Estimated by a model fitted to DFT

{"formula": "Zr(0001) on LiF(110) (rock salt structure)", "xc": "estimated r2SCAN+rVV10", "remark": "this method failed a lab check: a work of adhesion's change between two substrates", "separation work [J m⁻²]": 0.8}
{"formula": "Pnma NiGe(001) on P-31c Ti3O(0001)", "xc": "estimated r2SCAN+rVV10", "ideal work of separation (W_sep) [J m⁻²]": 3.98}
{"formula": "InF3(0001)/Ca3VN3(010) stack", "xc": "estimated r2SCAN+rVV10", "ideal work of separation (W_sep) [J m⁻²]": 1.95}
{"formula": "Cu2ZnSiTe4(110)/ZnTe(110) stack", "xc": "estimated r2SCAN+rVV10", "ideal work of separation (W_sep) [J m⁻²]": 0.56}